formula & symmetry & system & method & WF [eV] \\
\hline
Bi5Sb15Te9Se3 & P3, No. 143 & (0001) surface plane & ML-r²SCAN & 4.70 \\